Estimated by a model fitted to DFT

## Nb2Se3 (10-1)/MgAu (110) junction
ML-predicted r2SCAN+rVV10 results
work of separation: 0.88 J/m²

## NbAs2 (001)/Nb3B2 (110) junction
ML-predicted r2SCAN+rVV10 results
work of separation: 3.87 J/m²

## Zr (0001) on top of TiSi2 (111) (C49 type)
ML-predicted r2SCAN+rVV10 results
remark: this method has passed no lab check, and failed one on pairs that react
work of separation: 3.9 J/m²

## Pnma NiGe(101) on P-3m1 NiTe2(0001)
ML-predicted r2SCAN+rVV10 results
work of separation: 1.48 J/m²

## ZnSb (010)/LiAlSi (110) junction
ML-predicted r2SCAN+rVV10 results
work of separation: 1.23 J/m²

## ZrPtGe (001)/Ta2O5 (110) junction
ML-predicted r2SCAN+rVV10 results
remark: this method failed a lab check: work of separation
work of separation: 1.53 J/m²

## P63/mmc Mo2GaC(0001) on Pm-3m NbRh3(110)
ML-predicted r2SCAN+rVV10 results
work of separation: 5.15 J/m²

## Sr(001) on WO2(100) (tugarinovite structure)
ML-predicted r2SCAN+rVV10 results
remark: this method has passed no lab check, and failed one on pairs that react
work of separation: 1.59 J/m²

## BaTe (100)/c-BN (110) junction
ML-predicted r2SCAN+rVV10 results
work of separation: 0.46 J/m²

## WC (10-11)/BiOCl (001) junction
ML-predicted r2SCAN+rVV10 results
remark: this method failed a lab check: work of separation
work of separation: 0.94 J/m²

## ScSi (010)/Ba3SnO (111) junction
ML-predicted r2SCAN+rVV10 results
work of separation: 1.39 J/m²

## PaAs2 (001)/RuS2 (100) junction
ML-predicted r2SCAN+rVV10 results
remark: this method failed a lab check: work of separation
work of separation: 1.99 J/m²

## NbP (101)/Sc3InN (111) junction
ML-predicted r2SCAN+rVV10 results
work of separation: 3.41 J/m²

## I-42d CuAlS2(101) on P-3m1 Pr2O2Se(01-11)
ML-predicted r2SCAN+rVV10 results
work of separation: 0.73 J/m²

## Hf5Si3 (10-10)/MnF2 (100) junction
ML-predicted r2SCAN+rVV10 results
remark: this method failed a lab check: work of separation
work of separation: 2.52 J/m²

## TiS3 (10-1)/GaF3 (10-14) junction
ML-predicted r2SCAN+rVV10 results
work of separation: 0.49 J/m²

## Cu2O (111)/4H SiC (0001)B junction
ML-predicted r2SCAN+rVV10 results
work of separation: 3.4 J/m²

## P3121 IrGe4(10-11) on Fm-3m PbTe(100)
ML-predicted r2SCAN+rVV10 results
remark: this method failed a lab check: work of separation
work of separation: 0.86 J/m²

## P4/mmm NbRu(111) on Pmc21 AlGaN2(100) [wurtzite (11-20)]
ML-predicted r2SCAN+rVV10 results
remark: this method failed a lab check: work of separation
work of separation: 3.43 J/m²

## Ti2GaC (0001)/Ta5B6 (010) junction
ML-predicted r2SCAN+rVV10 results
work of separation: 5.8 J/m²

## Pb (100)/Sb2AsS2 (20-1) junction
ML-predicted r2SCAN+rVV10 results
remark: this method failed a lab check: work of separation
work of separation: 0.5 J/m²

## Zr5Te6 (11-20)/Ag (110) junction
ML-predicted r2SCAN+rVV10 results
work of separation: 1.42 J/m²

## Ta (110)/InP (111)B junction
ML-predicted r2SCAN+rVV10 results
remark: this method failed a lab check: work of separation
work of separation: 3.6 J/m²

## GdSb (100)/Ni3Sn4 (001) junction
ML-predicted r2SCAN+rVV10 results
work of separation: 1.48 J/m²

## MoP2 (010)/CaSe (100) junction
ML-predicted r2SCAN+rVV10 results
remark: this method failed a lab check: work of separation
work of separation: 0.4 J/m²

## HfMo2 (110)/LiBr (100) junction
ML-predicted r2SCAN+rVV10 results
remark: this method failed a lab check: work of separation
work of separation: 0.84 J/m²

## HfRu (100)/FeAl6 (001) junction
ML-predicted r2SCAN+rVV10 results
work of separation: 5.05 J/m²

## YB6 (111)/LaB6 (111) junction
ML-predicted r2SCAN+rVV10 results
work of separation: 3.38 J/m²

## P-3m1 PtTe2(0001) on I4/mmm Pa(101)
ML-predicted r2SCAN+rVV10 results
work of separation: 2.08 J/m²

## I4/mcm CoSn2(101) on I4/mmm TaNi2(001)
ML-predicted r2SCAN+rVV10 results
work of separation: 3.17 J/m²

## Sb(0001) on Li3PO4(010) (lithiophosphate structure)
ML-predicted r2SCAN+rVV10 results
remark: this method failed a lab check: a work of adhesion's change between two substrates
work of separation: 0.26 J/m²

## Tc (10-11)/AlB2 (0001) junction
ML-predicted r2SCAN+rVV10 results
work of separation: 4.92 J/m²